crystal  space group  case  functional  remark  result
NiCu5Zn6  P-3m1  (11-20) surface  ML-DFT-r2SCAN  -  surface formation energy 1.37 J/m²
GaZr2Te4  P2/m  (10-3)-oriented surface  ML-r2SCAN+rVV10  -  surface formation energy 0.30 J/m²
Ag2HfTeO6  Fm-3m  -  ML-DFT-HSE06  -  predicted electronic band gap 3.40 eV
CdO(100)/HfGeTe4(010)  -  -  ML-r2SCAN+rVV10  this method failed a lab check  work of separation (WoS) 0.37 J/m²
Mo(110) on AlN(11−20) (wurtzite structure)  -  -  ML-r2SCAN+rVV10 with HSE06 band edges  -  electron barrier height 2.68 eV
non-crystalline Al2O3–Y2O3–La2O3 (54 mol% Al2O3, 29 mol% Y2O3, 17 mol% La2O3)  -  -  ML-DFT-r2SCAN  a learned potential made the glass  DC dielectric constant 14.4
La5O2NS4  C2/m  B_O center  ML-DFT-HSE06  further charges may be stable  acceptor ionization energy (0/−) 1.51 eV
Ti4AuZn5  C2/m  -  ML-DFT-r2SCAN  -  formation enthalpy -0.23 eV atom⁻¹
BaMgAgGe2  I-4m2  (118)-oriented surface  ML-DFT-r2SCAN  -  WF 3.33 eV
non-crystalline Zr0.79Te0.21O1.53N0.31  -  -  ML-r2SCAN with HSE06's shift  a learned potential made the glass; this method failed a lab check  predicted optical band gap (Tauc) 3.42 eV
TaMoN(001)/BP(110)  -  -  ML-r2SCAN+rVV10  this method failed a lab check  work of separation (WoS) 1.60 J/m²
SrMgOTe  P6_3mc  -  ML-DFT-HSE06  -  high-frequency dielectric constant 4.67
Ti4AuC2  Cmcm  -  ML-DFT-r2SCAN  -  bulk modulus B 189 GPa
Y8VTa3O21  C2  (20-1)-oriented surface  ML-DFT-r2SCAN  -  surface formation energy 1.18 J/m²
Ta2GaLa4Si  Cmmm  (011)-oriented surface  ML-DFT-PBEsol  -  WF 2.85 eV
amorphous Fe88Co12 oxide  -  -  ML-DFT-r2SCAN  a learned potential made the glass  DC dielectric constant 15.0